Properties predicted by machine learning for possibly hypothetical materials (not simulated directly):

ML-r2SCAN+rVV10 predicts that ordered Sr₀.₆₂₅Ca₀.₃₇₅S (space group R3̄m) has a predicted aV (lowest direct gap) of 2.16 eV.
ML-DFT-r2SCAN predicts that La2AgCsS5 (space group Pnma) has a predicted aV (lowest direct gap) of 0.26 eV.
ML-DFT-r2SCAN gives TiAcKO₄ (space group P4/nmm) a predicted aV (lowest direct gap) of -2.13 eV.
ML-DFT-r2SCAN predicts that MgNd₇Sb₇S₂₂ (space group Cmce) (remark: 4f levels left out) has a predicted aV (lowest direct gap) of 2.59 eV.